# Neural-network predictions for known or invented materials

With ML-r²SCAN+rVV10, we obtain for Cd₁₄SnSe₁₆ (space group #8) a total (electronic + ionic) dielectric constant of 10. With ML-r2SCAN meta-GGA, we obtain for MgZnSeS (space group P3m1) an electronic dielectric constant of 4.9. With ML-r²SCAN+rVV10 with HSE06 band edges, we obtain for the rhombohedral RbLaS₂(0001)/rhombohedral Sb₂Te₃(0001) heterojunction a ΔE_v (RbLaS₂ relative to Sb₂Te₃) of 0.2 eV. Calculations on the manganese–aluminum anti-site defect pair in MnFeAlB₂ (space group #38) (charge: 0) with ML-r2SCAN meta-GGA yield an E_f (close antisite pair) of 1.4 eV. Calculations on the (213) surface of AgReO₄ (silver perrhenate) (space group #88) with ML-RPBE yield an E_ad of N using RPBE of 3.0 eV. Calculations on CaAlSiN₃ (CASN) (space group #9) with ML-r2SCAN meta-GGA yield an electronic dielectric constant of 4.5. Calculations on Si incorporated on the As sublattice (Si_As) in AsTeS₂ (space group #1) with an ML model of the study of a defect (r²SCAN+rVV10, against HSE06's band edges) (remark: further charges may be stable) yield an E_form (mid-gap Fermi level, growth conditions favoring the defect) of 1.6 eV. Calculations on P63/mmc CaIn2P2(0001) on I-42m Zr3GeO8(001) with ML-r²SCAN+rVV10 with HSE06 band edges yield a ΔE_v (CaIn₂P₂ relative to Zr₃GeO₈) of 4.3 eV. Calculations on Si(111) contacted by NbPt₂ with ML-r²SCAN with HSE06 band edges (remark: this method failed a lab check) yield an n-type Schottky barrier height of 0.7 eV. With ML-r²SCAN+U and HSE06, we obtain for Sr₂NiF₆ (space group #136) an electronic dielectric constant of 2.1. With ML-r2SCAN meta-GGA, we obtain for the NaLaIn₄I₈(100) surface (space group #82) an IP of 5.7 eV. Calculations on Ag6(BO4)(SeO4) (space group I41/amd) with ML-r2SCAN meta-GGA yield an unscreened plasma frequency of 1.1 eV. With ML-r²SCAN+rVV10, we obtain for Sn(OH)Br (space group #148) a compression modulus of 18 GPa. With ML-r2SCAN meta-GGA, we obtain for V₄ZnB₄S₁₄ (space group #4) an enthalpy of formation of -0.8 eV atom⁻¹. Calculations on AgHf on a-HfO₂, with 2 O/nm² at the interface with ML-r2SCAN meta-GGA (remark: a learned potential made the glass) yield an unrelaxed work of separation of 3.3 J m⁻². Calculations on Rb₄HfMo₄O₁₆ (space group #15) with ML-r2SCAN meta-GGA yield an effective mass of electrons of 7 m0. With ML-HSE06 hybrid DFT, we obtain for CoBi2O4 (space group P42/m) a predicted band-gap energy of 2.6 eV. With ML-r2SCAN meta-GGA, we obtain for the (110) surface of K3Ga4Pb4 (space group I-43m) a surface energy σ of 0.4 J m⁻². With ML-r2SCAN meta-GGA, we obtain for crystalline WAlN₂ on a-HfO₂, with 2 O/nm² at the interface (remark: a learned potential made the glass) an unrelaxed work of separation of 3.7 J m⁻². Calculations on Mn2Al2Si (space group P-3m1) with ML-r2SCAN meta-GGA yield a shear modulus μ of 68 GPa. With ML-HSE06 hybrid DFT, we obtain for a Sn-on-Zr antisite defect (Sn_Zr) in ZrSnSe₃ (space group #62) (remark: further charges may be stable) a transition level ε(0/−) measured from the VBM of 1.1 eV. With an ML model of a dielectric-dependent hybrid + spin-orbit coupling, we obtain for the junction between LaAlₓSc₁₋ₓO₃ (x = 0.75) and KTaO₃ on a (001) KTaO₃ substrate (remark: this method failed a lab check) a ΔE_c (KTaO₃ relative to LaAl₀.₇₅Sc₀.₂₅O₃) of -2.3 eV. Calculations on the 1L BiOCl/NiSi₂(110) interface with ML-r²SCAN+rVV10 yield an unrelaxed work of separation W_sep of 0.3 J m⁻². Calculations on AlTi4N2S (space group P-6m2) with ML-r2SCAN meta-GGA yield a predicted band-gap energy of 0.0 eV.